Estimates, from a fitted model

For each compound: ML-estimated band gap [electron volts]; ML-estimated thermal conductivity k [W/(m K)]
K4MgC6O6N6 (P-31c): 5.7 1.64
CrInS₃: 1.2 2.02
Pb₀.₉₉Mg₀.₀₁Zr₂O₆: 3.2 5.8
monoclinic K₃BSb₂ (C2/c, No. 15): 1.7 1.43
monoclinic NiCr₂Se₄ (C2/m, No. 12): 0.61 1.81
Nd2MgTiO6: 3.8 3.09
HgCu₂In₂Se₆: 0.8 1.28
Ge₀.₉₉In₀.₀₁₇Bi₀.₀₀₃Ga₀.₀₂Te: 0.71 1.59
In₄Ba₅Te₄Se₇: 1.8 0.56
Cs3Nb9Te3.9Ir0.1O32: 3.3 1.38
SrGeN2: 3.4 6.8
Cd₃P₁.₄Sb₀.₆: 0.39 1.43
CoZnC₂O₆: 3.9 3.54
HPbI₀.₉Cl₀.₁O: 3.1 0.77
Cd3AsSe4Br: 2.2 0.62
KGe3P3: 1.9 3.38
Ti₀.₉₅Sn₀.₀₅Te₃O₈: 3.5 1.77
ErBaAsO₅: 4.9 2.02
AuSe₀.₂₄S₀.₇₆: 0.9 1.93
BaLiSb₀.₉₆As₀.₀₄: 1.1 1.64
CuMnSc₂O₆: 1.6 3.40
orthorhombic K₁.₉Rb₀.₁SiO₃ (Cmcm, No. 63): 5.9 1.75
SnIn₂Li₂Se₆: 2.1 1.75
Ti₂PO₅: 1.5 3.21